{"formula": "Ca₂Ni₆Ge", "sg": "Fm3̄m", "xc": "ML-HSE06", "estimated VBM–CBM gap [eV]": 0.00}
{"formula": "Na₂GaB₅O₉", "sg": "P1̄", "xc": "ML-HSE06", "estimated VBM–CBM gap [eV]": 5.44}
{"formula": "C₆H₂O₂I₄", "sg": "P2₁/c", "xc": "ML-HSE06", "estimated VBM–CBM gap [eV]": 2.79}
{"formula": "KNi₂S₃", "sg": "R3̄m", "xc": "ML-HSE06", "estimated VBM–CBM gap [eV]": 1.62}
{"formula": "In₆SnCl₈", "sg": "R3̄", "xc": "ML-HSE06", "estimated VBM–CBM gap [eV]": 3.02}
{"formula": "Ca₂Be₃Si₂P₆", "sg": "C2/m", "xc": "ML-HSE06", "estimated VBM–CBM gap [eV]": 1.08}
{"formula": "Ag3Cu2PdCl9", "sg": "P-3m1", "xc": "ML-HSE06", "estimated VBM–CBM gap [eV]": 0.00}
{"formula": "TlYS2", "sg": "R-3m", "xc": "ML-HSE06+D3", "estimated VBM–CBM gap [eV]": 2.07}
{"formula": "Rb₉Ca₃Sb₃Se₂S₁₀", "sg": "Pmmn", "xc": "ML-HSE06", "estimated VBM–CBM gap [eV]": 2.66}
{"formula": "C₁₂H₁₆Cs₂N₁₂O₁₆Zn", "sg": "C2/m", "xc": "ML-HSE06", "estimated VBM–CBM gap [eV]": 6.30}
{"formula": "Na₄LiFeF₈", "sg": "C2/c", "xc": "ML-HSE06", "estimated VBM–CBM gap [eV]": 5.05}
{"formula": "Cu₃VSeS₃", "sg": "Cmc2₁", "xc": "ML-HSE06", "estimated VBM–CBM gap [eV]": 1.81}